Task: estimate the ML-r2SCAN+rVV10 result for melt-quenched amorphous Ge0.46Zr0.42Al0.12O1.94 (remark: a learned potential made the glass).
Answer: formation energy -2.69 eV/atom

Q: What does ML-r2SCAN meta-GGA give for KYScSbO6(110) (#4)?
A: The γ_surf is 1.14 J/m^2.

Task: estimate the ML-r2SCAN+rVV10 result for RuC3F2(001) (#2).
Answer: E_vac − E_VBM 6.50 eV

Task: estimate the ML-HSE06 + spin-orbit coupling result for the In0.6875Al0.3125As0.75P0.25–In0.1875Al0.75Ga0.0625As0.6875Sb0.3125 heterointerface (substrate: In0.625Al0.375As(001)) (remark: this method failed a lab check).
Answer: valence band offset ΔEv (positive if lower in In0.1875Al0.75Ga0.0625As0.6875Sb0.3125) -0.21 eV

Task: estimate the ML-r2SCAN meta-GGA result for Li dissolved in Cu at 850 K.
Answer: intergranular segregation free energy -0.23 eV

Q: What does ML-r2SCAN meta-GGA give for Sc6Zn8Ge2Ru3 (Pmma)?
A: The enthalpy of formation is -0.52 eV/atom.

Q: What does ML-r2SCAN+rVV10 give for amorphous Zn72Zr16P10Na2 oxide (remark: a learned potential made the glass)?
A: The formation energy is -2.16 eV/atom.

Q: What does ML-r2SCAN+rVV10 with HSE06 band edges give for PtAs2(110) on top of hexagonal GaN(10-10)?
A: The valence band offset ΔEv (positive if lower in GaN) is 1.46 eV.